Values estimated by a neural network (not simulated directly):

orthorhombic CaAgIn3 (space group Cmcm) / ML-r²SCAN / B0 52 GPa
hexagonal PtRuRhP2 (space group P63mc) / ML-r²SCAN / shear elastic modulus 74 GPa
orthorhombic InAl4As5 (space group Imm2) / ML-r2SCAN+rVV10 / isotope-pure κph at T = 300 K, averaged over directions (BTE, r2SCAN) 27 W/(m·K)
monoclinic KMnSn3N8 (space group Cm) / ML-r2SCAN+U / effective mass of holes 2.4 m_e
orthorhombic K3GdP2 (space group Ibam), Gd self-interstitial / ML-r2SCAN+rVV10 with HSE06 band edges (remark: further charges may be stable) / E(0/+) - E_VBM 1.6 eV
tetragonal SrCrF4 (space group I4/mcm) / ML-r2SCAN+U (remark: without LO-TO splitting) / ω_max(Γ) 499 cm⁻¹
tetragonal Ti5Zr4 (space group I4/m) / ML-r2SCAN, quasi-harmonic to first order / direction-averaged linear expansion coefficient αL(300 K) computed with the r2SCAN functional 8 ×10⁻⁶ K⁻¹
monoclinic KPbNbO5 (space group C2/c) / ML-r²SCAN / formation energy per atom -2.0 eV atom⁻¹
orthorhombic Y11Ga20SbO48(121) surface (space group Pbcn) / ML-r²SCAN / ionization potential 5.7 eV
Pu10Bi5Se21 (space group C2/m) / ML-r²SCAN / shear elastic modulus 23 GPa
monoclinic LaPaTlBiTe6 (space group P2/m) / ML-r2SCAN+rVV10 / me* 9 m_e
cubic TaN(100)/cubic CsPbCl3(100) interface / ML-r2SCAN+rVV10 with HSE06 band edges (remark: this method failed a lab check) / Schottky barrier height for electrons -0.1 eV
orthorhombic ScGaBiRu2Au4 (space group Pmma) / ML-r²SCAN / electrical resistivity at 300 K 33 μΩ-cm
monoclinic AgInTeSe (space group Cc), B dopant on an In site / ML-DD-RSH-CAM (remark: further charges may be stable) / E(-/0) - E_VBM 1.3 eV
tetragonal Rb2AgAuBr2Cl4 (space group I4/mmm) / ML-r2SCAN+rVV10 / effective mass of holes 0.4 m_e
amorphous Si0.45Nb0.29P0.26Ox / ML-r2SCAN+rVV10 (remark: a learned potential made the glass) / dens. 2.9 g/cm3
amorphous Te0.67Hf0.27Al0.06Ox / ML-r2SCAN with HSE06's shift (remark: a learned potential made the glass; this method failed a lab check) / predicted optical band gap (Tauc) 3.8 eV
rhombohedral YMg2Au4Al (space group R-3m) / ML-r²SCAN / plasma energy 5.6 eV
RhTe2/CdTe(001) interface / ML-r2SCAN with HSE06 band edges (remark: this method failed a lab check) / Schottky barrier height for electrons 0.7 eV
orthorhombic UMnAl5Zn5Fe (space group Fmm2) / ML-r²SCAN / plasma energy 2.3 eV
NaBF4 (space group Pnma), (001) surface / ML-r2SCAN+rVV10 / ionization potential 9.7 eV
rhombohedral ferrous carbonate(01-12) surface (space group R-3c), from the bulk band edges / ML-r2SCAN+U / ionization potential 6.2 eV
single-layer HfSe2/VTe2 / ML-r2SCAN+rVV10 / energy per unit area to separate the interface into unrelaxed slabs 0.3 J m-2
hexagonal Ru(0001)/trigonal Se(10-10) interface / ML-r2SCAN+rVV10 with HSE06 band edges (remark: this method failed a lab check) / Schottky barrier height for electrons 1.0 eV